Machine-learning estimates, not calculations

crystal & symmetry & case & method & remark & result \\
\hline
cassiterite (tin(IV) oxide) & - & defect pair of Sn on the O site and S replacing O (SnO–SO) & ML-predicted HSE06 & shallow levels aren't counted & transition level below conduction band (+2/+1) 0.68 eV \\
rutile germanium oxide & P4₂/mnm, tetragonal & Sᵢ migration, q = +2 & estimated r²SCAN & - & migration barrier 1.37 eV \\
zinc blende Si₀.₅Ge₀.₅ & - & defect pair of a missing Ge atom and Bi replacing Ge (VGe–BiGe), modeled as an ordered alloy & ML-estimated HSE06 & shallow levels aren't counted & transition level above valence band (0/-1) 0.41 eV \\
α-quartz silicon(IV) oxide & P3₂21, trigonal & defect pair of Zn replacing Si and P replacing Si (ZnSi–PSi) & ML-HSE06 & shallow levels aren't counted & transition level below conduction band (+1/0) 6.92 eV \\
bixbyite yttrium(III) oxide & - & defect pair of I replacing O and Ge replacing Y (IO–GeY) & ML-HSE06 & shallow levels aren't counted & transition level above valence band (+4/+2) 0.33 eV \\
α-Al2O3 & R-3c & As on O's site next to interstitial H & ML-HSE06 & - & binding energy (positive if they attract) (As_O(0) + H_i(+1) → As_O–H_i(+1)) 0.71 eV \\
4H-carborundum & P6₃mc, hexagonal & defect pair of a Mn interstitial defect and a Li interstitial defect (Mnᵢ–Liᵢ) & ML-estimated HSE06 & - & binding energy (positive if they attract) (Li_i(-1) + Mn_i(0) → Li_i–Mn_i(-1)) 1.21 eV \\
ordered Hf₀.₅Zr₀.₅O₂ & Pc, monoclinic & defect pair of Be replacing Hf and Be replacing Hf (BeHf–BeHf), modeled as an ordered alloy & ML-HSE06 & shallow levels aren't counted & transition level above valence band (0/-2) 1.67 eV \\
monoclinic HfO2 & P21/c & Na on Hf's site next to a vacancy of Hf & ML-HSE06 & shallow levels aren't counted & transition level above valence band (-5/-7) 2.91 eV \\
zircon-type hafnium(IV) silicate & - & defect pair of Zn replacing Hf and La replacing Hf (ZnHf–LaHf) & estimated HSE06 & - & binding energy (positive if they attract) (La_Hf(-1) + Zn_Hf(-1) → La_Hf–Zn_Hf(-2)) 0.12 eV \\
GaSb & F-43m & Ti migration by the vacancy mechanism, zinc-blende, on Ga's site, paired with a vacancy of Ga, charge +1 & ML-predicted HSE06 & - & migration barrier 1.83 eV \\
BN & P63/mmc & Cu migration by the interstitial mechanism, hexagonal, charge -1 & ML-estimated HSE06 & - & migration barrier 0.15 eV \\
indium gallium zinc oxide & P2/m, monoclinic & defect pair of a Fe interstitial defect and Sr replacing Zn (Feᵢ–Sr(Zn)), modeled as an ordered alloy & ML-predicted HSE06 & shallow levels aren't counted & transition level above valence band (+2/+1) 1.68 eV \\
hexagonal La2O3 & P-3m1 & Sc on La's site next to interstitial H & estimated HSE06 & - & binding energy (positive if they attract) (Fermi level at the conduction band's bottom) -0.12 eV \\
β-trisilicon tetranitride & - & defect pair of Zn replacing Si and Zn replacing Si (ZnSi–ZnSi) & surrogate HSE06 & - & binding energy (positive if they attract) (between neutral defects) 0.76 eV \\
SrTiO3 & I4/mcm & Si migration by the interstitial mechanism, tetragonal, charge 0 & estimated r²SCAN & - & migration barrier 1.28 eV \\
rhombohedral lanthanum aluminum oxide & R3̄c, rhombohedral & defect pair of a Li interstitial defect and Zn replacing Al (Liᵢ–Zn(Al)) & estimated HSE06 & - & binding energy (positive if they attract) (Fermi level at the valence band's top) 0.01 eV \\
rutile titanium(IV) oxide & P4₂/mnm, tetragonal & defect pair of Be replacing Ti and Ba replacing Ti (BeTi–BaTi) & ML-HSE06 & shallow levels aren't counted & transition level above valence band (0/-2) 0.85 eV \\
elemental silicon & - & defect pair of a Fe interstitial defect and a Cl interstitial defect (Feᵢ–Clᵢ) & estimated HSE06 & - & binding energy (positive if they attract) (Fermi level at the valence band's top) 0.01 eV \\
gallium mononitride & - & defect pair of As replacing N and Ag replacing Ga (AsN–AgGa) & ML-predicted HSE06 & - & binding energy (positive if they attract) (Ag_Ga(0) + As_N(0) → Ag_Ga–As_N(0)) 1.29 eV \\
cubic BAs & F-43m & Ga on As's site next to interstitial H & ML-HSE06 & - & binding energy (positive if they attract) (Ga_As(-1) + H_i(0) → Ga_As–H_i(-1)) 1.58 eV \\
wurtzite ZnO & P63mc & Se on O's site next to Ta on Zn's site & estimated HSE06 & shallow levels aren't counted & transition level above valence band (+3/+2) 1.67 eV \\
2H-molybdenum(IV) sulfide & P6₃/mmc, hexagonal & defect pair of Ga replacing S and C replacing Mo (GaS–CMo) & surrogate HSE06 & - & binding energy (positive if they attract) (Fermi level at mid-gap) 1.81 eV \\
garnet Y₃Al₅O₁₂ & Ia3̄d, cubic & Crᵢ migration, q = +1 & surrogate r²SCAN & - & migration barrier 0.61 eV \\
monoclinic ZrO2 & P21/c & Lu on Zr's site next to Sn on Zr's site & ML-estimated HSE06 & - & binding energy (positive if they attract) (Fermi level at the host's own trapped hole's level) 0.16 eV \\
InP & F-43m & vanadium migration by the interstitial mechanism, zinc-blende, charge +2 & ML-predicted r²SCAN & - & migration barrier 1.36 eV \\
cubic scandium(III) oxide & - & defect pair of W replacing Sc and Sr replacing Sc (WSc–SrSc) & ML-HSE06 & - & binding energy (positive if they attract) (Sr_Sc(-1) + W_Sc(-1) → Sr_Sc–W_Sc(-2)) -0.04 eV \\
2H-tungsten(IV) selenide & - & defect pair of Ti replacing W and Ta replacing W (TiW–TaW) & surrogate HSE06 & - & binding energy (positive if they attract) (Fermi level at mid-gap) -0.59 eV \\
disilicon dinitride oxide & Cmc2₁, orthorhombic & defect pair of a K interstitial defect and a missing Si atom (Kᵢ–V(Si)) & surrogate HSE06 & - & binding energy (positive if they attract) (v_Si(-2) + K_i(+1) → v_Si–K_i(-1)) 3.68 eV \\
β-gallia & C2/m, monoclinic & defect pair of Se replacing O and Lu replacing Ga (SeO–LuGa) & ML-estimated HSE06 & shallow levels aren't counted & transition level above valence band (+2/0) 1.55 eV \\
zinc blende ZnS & F4̄3m, cubic & defect pair of Se replacing S and In replacing Zn (SeS–InZn) & ML-HSE06 & - & binding energy (positive if they attract) (between neutral defects) 0.11 eV \\
gallium monoarsenide & - & defect pair of Be replacing Ga and As on the Ga site (BeGa–AsGa) & surrogate HSE06 & shallow levels aren't counted & transition level above valence band (+1/0) 0.71 eV \\